La2TbAu2Ge4 in P4/nmm was studied in ML-r2SCAN, where its V/N equals 23 Å³/atom.